formula	method	remark	effective work function [eV]
crystalline MoNi deposited on a-Al2O3	ML-r²SCAN	a learned potential made the glass; this method failed a lab check	4.44